# Properties predicted by machine learning for known or invented materials (not calculations)

When Cs2Cd(SeF3)2 in R-3m (at 300 K) is calculated with ML-r2SCAN, the κL (isotopically pure) is 0.70 W/mK.

When the In0.25Al0.375Ga0.375As–In0.4375Ga0.5625As0.5625P0.4375 heterointerface, (001) orientation, at the in-plane lattice constant of In0.625Ga0.375As is calculated with ML-HSE06 with spin–orbit coupling (remark: this method failed a lab check), the VBO (In0.25Al0.375Ga0.375As relative to In0.4375Ga0.5625As0.5625P0.4375) is -0.04 eV.

We ran ML-r²SCAN on a learned potential's paths on v_{O} migration in Ti2V2O9 in C2/c, No. 15 (ion charge: 2, path: the easiest) and found that its activation energy for migration is 0.83 eV.

When InSiTe3 in R-3 (temperature: 300) is calculated with ML-r²SCAN+rVV10, the lattice contribution to the thermal conductivity at 300 K (directional average, single isotope per element, r2SCAN + BTE) is 2.04 W/mK.